At the ML-r²SCAN level, Ir₃Al on an a-Al₂O₃ substrate, with 7 O/nm² at the interface (remark: a learned potential made the glass; this method failed a lab check) shows an effective work function of 5.4 eV. At the ML-r²SCAN level, Pb₃La on an a-HfO₂ substrate (remark: a learned potential made the glass; this method failed a lab check) shows an effective work function of 3.5 eV. At the ML-r²SCAN level, Be on an a-HfSiO₄ substrate, with 7 O/nm² at the interface (remark: a learned potential made the glass; this method failed a lab check) shows an effective work function of 3.9 eV. At the ML-r²SCAN level, CaRu on an a-Al₂O₃ substrate (remark: a learned potential made the glass; this method failed a lab check) shows an effective work function of 3.3 eV.